Machine-learning estimates, not calculations

F-43m TiCoSb(110) on Cmm2 V2MoO8(010) | surrogate r2SCAN+rVV10 | interface separation energy: 2.59 J/m^2
gold (111) deposited on CaGa₄O₇ (20-1) | surrogate r2SCAN+rVV10 (remark: this method failed a lab check: work of separation) | interface separation energy: 0.69 J/m^2
Fd-3m La2Hf2O7(110) on P63/mmc LiO(11-20) | surrogate r2SCAN+rVV10 | interface separation energy: 1 J/m^2
tantalum diarsenide (10-1) deposited on zirconium (0001) | surrogate r2SCAN+rVV10 | interface separation energy: 3.27 J/m^2
LaRu₂ (100) deposited on titanium monoselenide (10-10) | surrogate r2SCAN+rVV10 | interface separation energy: 2.23 J/m^2
potassium hydride (100) deposited on tetraindium triselenide (010) | surrogate r2SCAN+rVV10 | interface separation energy: 0.3 J/m^2
gold (111) deposited on cadmium (0001) | surrogate r2SCAN+rVV10 | interface separation energy: 2 J/m^2
palladium monotelluride (10-10) deposited on holmium nitride (100) | surrogate r2SCAN+rVV10 (remark: this method failed a lab check: work of separation) | interface separation energy: 0.78 J/m^2